Machine-learning estimates, not calculations

hexagonal La2O3 in P-3m1, Cu on La's site next to interstitial O | surrogate HSE (remark: shallow levels aren't counted) | E_c − ε(-/2-) 3.31 eV
4H-silicon carbide, aluminum at the silicon position complexed with potassium at the carbon position | ML-predicted HSE (remark: shallow levels aren't counted) | ε(-/2-) − E_v 2.05 eV
tetragonal STO, hafnium at the strontium position complexed with nitrogen at the oxygen position | ML-estimated HSE (remark: shallow levels aren't counted) | E_c − ε(5+/4+) 1.9 eV
MgO in Fm-3m, Cu migration by the interstitial mechanism, rock-salt, charge +2 | ML-HSE | migration barrier 0.69 eV
InGaZnO4 in P2/m, K on In's site next to Mg on Ga's site, an ordered alloy | ML-estimated HSE (remark: shallow levels aren't counted) | ε(-/2-) − E_v 1.24 eV
h-BN in P63/mmc, As on N's site next to C on B's site | estimated HSE | complex binding energy (energy cost of separating the pair) for neutral pair from neutral constituents 1.47 eV
alpha-quartz GeO2 in P3121, La on Ge's site next to Se on O's site | ML-estimated HSE | complex binding energy (energy cost of separating the pair) for La_{Ge}^× + Se_{O}^× → (La_{Ge}–Se_{O})^× 1.52 eV
cubic diamond (carbon), nitrogen at a substitutional site complexed with platinum at a substitutional site | ML-HSE | complex binding energy (energy cost of separating the pair) for neutral pair from neutral constituents 3.79 eV
HfSiO4 in I41/amd, W migration by the interstitial mechanism, zircon-type, charge 0 | surrogate HSE | migration barrier 1.22 eV
silicon, bromine at a substitutional site complexed with tellurium at a substitutional site | estimated HSE (remark: shallow levels aren't counted) | ε(3+/2+) − E_v 0.01 eV
diamond-cubic Ge in Fd-3m, Si on Ge's site next to interstitial Cr | ML-estimated HSE | complex binding energy (energy cost of separating the pair) for neutral pair from neutral constituents 0.11 eV
monoclinic zirconium dioxide, beryllium at the zirconium position complexed with rhenium at the zirconium position | ML-HSE (remark: shallow levels aren't counted) | ε(+/0) − E_v 2.67 eV
ceria (CeO2) in Fm-3m, Mg on Ce's site next to P on Ce's site | surrogate HSE (remark: shallow levels aren't counted) | ε(2+/+) − E_v 0.7 eV
beta-gallium(III) oxide, potassium at the gallium position complexed with lanthanum at the gallium position | ML-estimated HSE (remark: shallow levels aren't counted) | ε(0/-) − E_v 1.57 eV
wurtzite AlN in P63mc, vacancy of N next to interstitial Ni | ML-HSE | complex binding energy (energy cost of separating the pair) for Va_{N}^• + Ni_{i}^• → (Va_{N}–Ni_{i})^•• 0.4 eV
wurtzite beryllia, tungsten diffusing interstitially, q = 0 | ML-predicted HSE | migration barrier 1.9 eV
HfZrO4 in Pc, interstitial Cr next to interstitial O, an ordered alloy | estimated HSE | complex binding energy (energy cost of separating the pair) for Cr_{i}^•••• + O_{i}^× → (Cr_{i}–O_{i})^•••• 0.54 eV
cubic indium(III) oxide, nitrogen at the oxygen position complexed with titanium at the indium position | estimated HSE (remark: shallow levels aren't counted) | E_c − ε(3+/2+) 1.43 eV
BAs in F-43m, Zr migration by the interstitial mechanism, zinc-blende, charge +1 | ML-estimated r²SCAN | migration barrier 2.87 eV
fluorite calcium fluoride, chlorine at the fluorine position complexed with lutetium at the calcium position | ML-predicted HSE | complex binding energy (energy cost of separating the pair) for Cl_{F}^× + Lu_{Ca}^• → (Cl_{F}–Lu_{Ca})^• 0.24 eV
2H-molybdenum disulphide in P6_3/mmc, hafnium at the molybdenum position complexed with tantalum at the molybdenum position | ML-HSE | complex binding energy (energy cost of separating the pair) for Hf_{Mo}′′ + Ta_{Mo}′ → (Hf_{Mo}–Ta_{Mo})′′′ -0.95 eV
α-quartz silicon dioxide, gallium at the silicon position complexed with a beryllium interstitial | ML-predicted HSE | complex binding energy (energy cost of separating the pair) for neutral pair from neutral constituents 4.52 eV
m-hafnia, scandium at the hafnium position complexed with a nitrogen interstitial | surrogate HSE | complex binding energy (energy cost of separating the pair) for Sc_{Hf}′ + N_{i}^• → (Sc_{Hf}–N_{i})^× 0.62 eV
cubic yttria, chlorine at the oxygen position complexed with selenium at the oxygen position | surrogate HSE (remark: shallow levels aren't counted) | ε(4+/3+) − E_v 0.22 eV
zinc-blende Si0.5Ge0.5 in F-43m, oxygen at the silicon position complexed with phosphorus at the silicon position, ordered alloy structure | ML-estimated HSE (remark: shallow levels aren't counted) | E_c − ε(2+/+) 1.09 eV
zinc(II) oxide, germanium at the zinc position complexed with yttrium at the zinc position | ML-predicted HSE (remark: shallow levels aren't counted) | E_c − ε(3+/+) 0.62 eV
rutile stannic oxide, sulfur diffusing interstitially, q = 0 | surrogate HSE | migration barrier 0.77 eV
α-Al2O3 in R-3c, Mn on Al's site next to Se on O's site | ML-HSE | complex binding energy (energy cost of separating the pair) for Mn_{Al}^• + Se_{O}^•• → (Mn_{Al}–Se_{O})^••• 0.14 eV
aluminum arsenide, sulfur at the arsenic position complexed with silicon at the aluminum position | ML-estimated HSE | complex binding energy (energy cost of separating the pair) for S_{As}^• + Si_{Al}^• → (S_{As}–Si_{Al})^•• -0.64 eV
sinoite (disilicon dinitride oxide), germanium at the silicon position complexed with oxygen on the nitrogen site | surrogate HSE (remark: shallow levels aren't counted) | ε(-/3-) − E_v 6.51 eV
zinc-blende CdTe in F-43m, interstitial Li next to interstitial Ni | surrogate HSE | complex binding energy (energy cost of separating the pair) for Li_{i}^• + Ni_{i}^•• → (Li_{i}–Ni_{i})^••• -0.56 eV
2H-WSe2 in P63/mmc, B on W's site next to C on W's site | estimated HSE | complex binding energy (energy cost of separating the pair) for B_{W}′′ + C_{W}′ → (B_{W}–C_{W})′′′ -0.17 eV